Crystal, Space group, Case, Method, Remark, Result
KCa2AtO6, R3, -, ML-HSE06, -, estimated band gap 3.0 eV
Cd₅H₅Br₃Cl₂O₅, P1̄, -, ML-HSE06, -, estimated band gap 3.5 eV
andalusite-type Al₂SiO₅(001)–Rh(001) interface, -, -, ML-r2SCAN+rVV10 with HSE06 band edges, -, electron barrier 3.9 eV
Cs₂(OH)Cl, P2₁/m, -, ML-r2SCAN and r2SCAN+rVV10, -, electronic permittivity 2.5
ZrFeSn, P6̄2m, (303̄1) slab, ML-r²SCAN, -, work function 4.1 eV
HgCa₃Te₄, I4̄2m, samarium incorporated on the calcium sublattice, ML-HSE06, further charges may be stable; 4f levels left out, transition level above valence band (+1/0) 2.1 eV
MgGeS₂, P3, (011̄2) slab, ML-r²SCAN, -, surface energy 0.4 J/m²
Cu₂HgGeS₄(110) [I4̄2m] on a PrHg(100) [Pm3̄m] substrate, -, -, ML-r2SCAN+rVV10, this method failed a lab check, work of separation 3.1 J/m²